{"formula": "Pd5B2/3C-SiC(110) Schottky contact", "xc": "ML-r2SCAN meta-GGA", "γ_int [J/m2]": 1.68}